hexagonal Sr$_{3}$SbN (P6$_{3}$/mmc) was studied in ML-r²SCAN + SOC, where its valence-band spin-splitting constant equals 0.000 eV Å.

Within ML-r²SCAN + SOC, tetragonal MgAg$_{2}$Pa$_{2}$S$_{7}$ (I4/mmm) is found to have a valence-band spin-splitting constant of 0.000 eV Å.

Within ML-r²SCAN + SOC, orthorhombic CsLiThSe$_{3}$ (Cmcm) is found to have a valence-band spin-splitting constant of 0.000 eV Å.

tetragonal LiHgVO$_{4}$ (P$\bar{4}$2$_{1}$m) was studied in ML-r²SCAN + SOC, where its valence-band spin-splitting constant equals 0.175 eV Å.

monoclinic C$_{14}$H$_{14}$CdN$_{2}$O$_{5}$Pd$_{2}$ (C2/c) was studied in ML-r²SCAN + SOC, where its valence-band spin-splitting constant equals 0.000 eV Å.

triclinic Fr$_{2}$TiTe$_{2}$Se (P$\bar{1}$) was studied in ML-r²SCAN + SOC, where its valence-band spin-splitting constant equals 0.000 eV Å.

Within ML-r²SCAN + SOC, triclinic C$_{8}$H$_{19}$BrGaN (P$\bar{1}$) is found to have a valence-band spin-splitting constant of 0.000 eV Å.

tetragonal Na$_{3}$TlBr$_{4}$ (I4/mmm) was studied in ML-r²SCAN + SOC, where its valence-band spin-splitting constant equals 0.000 eV Å.

Within ML-r²SCAN + SOC, orthorhombic MgGa$_{2}$SiAs$_{4}$ (Cmc2$_{1}$) is found to have a valence-band spin-splitting constant of 0.130 eV Å.

Within ML-r²SCAN + SOC, Mg8Sr3CaW4O24 (P-1) is found to have a valence-band spin-splitting constant of 0.000 eV Å.

cubic CsKRb$_{2}$AlAtCl$_{10}$ (Fm$\bar{3}$m) was studied in ML-r²SCAN + SOC, where its valence-band spin-splitting constant equals 0.000 eV Å.

tetragonal CdAl$_{2}$SnAs$_{4}$ (I$\bar{4}$2m) was studied in ML-r²SCAN + SOC, where its valence-band spin-splitting constant equals 0.105 eV Å.

orthorhombic RbMgHF$_{2}$ (Pnma) was studied in ML-r²SCAN + SOC, where its valence-band spin-splitting constant equals 0.000 eV Å.

Within ML-r²SCAN + SOC, tetragonal Bi$_{2}$Mg$_{8}$Te$_{5}$ (I$\bar{4}$m2) is found to have a valence-band spin-splitting constant of 0.105 eV Å.

K2TiGeSe8 (Cm) was studied in ML-r²SCAN + SOC, where its valence-band spin-splitting constant equals 0.174 eV Å.

Pb2GdPO6 (C2/m) was studied in ML-r²SCAN + SOC, where its valence-band spin-splitting constant equals 0.000 eV Å.